SnAlPd3Nb3 (R3) | ML-r²SCAN | Im ε_inter at ħω = 1 eV: 41